Rough figures, taken from calculations and perturbed at random

Q: What does approximate DFT-r2SCAN give for F migration by the interstitial mechanism in Ga2O3 [C2/m] (β-phase, charge -1)?
A: The migration energy barrier along the [0 1 0] direction is 0.85 eV.

Task: estimate the approximate DFT-r2SCAN result for diffusion of calcium-site silicon via calcium vacancies in fluorite-type calcium fluoride (neutral).
Answer: 3D migration energy barrier Em 1.3 eV

Q: What does approximate DFT-HSE06 give for interstitial chromium (Cr_i) diffusion in corundum aluminium oxide (+3 charge state, unpaired electrons: 3) (remark: 1 of the search's elastic bands or relaxations gave no result, which could hide a lower path)?
A: The migration energy barrier along the [0 0 1] direction is 3.2 eV.

Q: What does approximate DFT-r2SCAN give for N migration by the vacancy mechanism in SiC [P63mc] (4H, on Si's site, paired with a vacancy of Si, charge -2, unpaired electrons: 1)?
A: The migration barrier in the (0 0 1) plane is 6.03 eV.

Q: What does approximate DFT-r2SCAN give for Hf migration by the interstitial mechanism in SnO2 [P42/mnm] (rutile, charge +4)?
A: The migration energy barrier along the [0 0 1] direction is 1.03 eV.

Task: estimate the approximate DFT-r2SCAN result for interstitial argon (Ar_i) diffusion in α-quartz silicon dioxide (neutral).
Answer: migration energy barrier along the [0 0 1] direction 0.11 eV

Task: estimate the approximate DFT-r2SCAN result for interstitial vanadium diffusion in anatase titania (+5 charge state).
Answer: 3D migration energy barrier Em 1.21 eV

Q: What does approximate DFT-r2SCAN give for diffusion of nickel-site chromium via nickel vacancies in Ni (nickel)?
A: The 3D migration energy barrier Em is 1.28 eV.

Task: estimate the approximate DFT-r2SCAN result for interstitial aluminum (Al_i) diffusion in hexagonal boron nitride (+1 charge state).
Answer: migration barrier in the (0 0 1) plane 0.16 eV

Q: What does approximate DFT-r2SCAN give for diffusion of cobalt-site vanadium via cobalt vacancies in fluorite-type cobalt disilicide (remark: The search reached its limit of time before it had tried every likely hop, so a lower path is likelier than usual)?
A: The 3D migration energy barrier Em is 2.95 eV.

Q: What does approximate DFT-r2SCAN give for interstitial carbon (C_i) diffusion in Ir (iridium)?
A: The 3D migration energy barrier Em is 1.73 eV.

Task: estimate the approximate DFT-HSE06 result for interstitial magnesium (Mg_i) diffusion in polar orthorhombic hafnium dioxide (+2 charge state).
Answer: migration energy barrier along the [0 0 1] direction 2.58 eV

Q: What does approximate DFT-r2SCAN give for interstitial indium (In_i) diffusion in zircon-type ZrSiO4 (+1 charge state)?
A: The migration energy barrier along the [0 0 1] direction is 0.04 eV.

Q: What does approximate DFT-HSE06 give for diffusion of cadmium-site sodium via cadmium vacancies in CdTe (cadmium telluride) (-3 charge state) (remark: The guest and the vacancy have formal charges of one sign, so they may repel, and be kept together only by the definition; In r2SCAN a form with the empty site further from the guest, or the host further rearranged, lies up to 0.2 eV below the lowest compact form)?
A: The 3D migration energy barrier Em is 1.29 eV.

Q: What does approximate DFT-HSE06 give for interstitial magnesium (Mg_i) diffusion in β-silicon nitride (+2 charge state)?
A: The migration energy barrier along the [0 0 1] direction is 0.06 eV.

Task: estimate the approximate DFT-HSE06 result for interstitial sodium (Na_i) diffusion in AlN (aluminum nitride) (+1 charge state) (remark: r2SCAN's barrier changed by +0.40 eV from the smaller supercell to the larger, so it may not be converged in the cell's size).
Answer: migration barrier in the (0 0 1) plane 0.97 eV

Q: What does approximate DFT-r2SCAN give for interstitial platinum (Pt_i) diffusion in ordered zincblende Si0.5Ge0.5 (neutral)?
A: The 3D migration energy barrier Em is 0.04 eV.

Task: estimate the approximate DFT-r2SCAN result for interstitial arsenic (As_i) diffusion in GaP (gallium(III) phosphide) (-1 charge state).
Answer: 3D migration energy barrier Em 1.16 eV

Task: estimate the approximate DFT-r2SCAN result for He migration by the interstitial mechanism in BAs [F-43m] (zinc-blende, charge 0).
Answer: 3D migration energy barrier Em 1.8 eV

Task: estimate the approximate DFT-r2SCAN result for interstitial boron (B_i) diffusion in diamond-cubic carbon (-1 charge state, unpaired electrons: 2).
Answer: 3D migration energy barrier Em 4.08 eV

Q: What does approximate DFT-r2SCAN give for Zn migration by the interstitial mechanism in Y3Al5O12 [Ia-3d] (garnet, charge +2)?
A: The 3D migration energy barrier Em is 0.97 eV.

Task: estimate the approximate DFT-r2SCAN result for diffusion of cobalt-site rhenium via cobalt vacancies in hcp cobalt.
Answer: 3D migration energy barrier Em 0.92 eV

Task: estimate the approximate DFT-r2SCAN result for diffusion of nickel-site vanadium via nickel vacancies in fluorite-type nickel disilicide (remark: The search reached its limit of time before it had tried every likely hop, so a lower path is likelier than usual; The final single points moved r2SCAN's barrier by +0.37 eV, so it depends on the k-points, or on which electronic state a run finds; In r2SCAN the search met a form with two or more host atoms on other elements' sites, 2.4 eV under the path's top).
Answer: 3D migration energy barrier Em 3.15 eV

Task: estimate the approximate DFT-r2SCAN result for diffusion of titanium-site ruthenium via titanium vacancies in TiN (titanium mononitride) (remark: The lowest form has the vacancy as far from the guest as the definition allows, so they may repel, and be kept together only by the definition).
Answer: 3D migration energy barrier Em 3.83 eV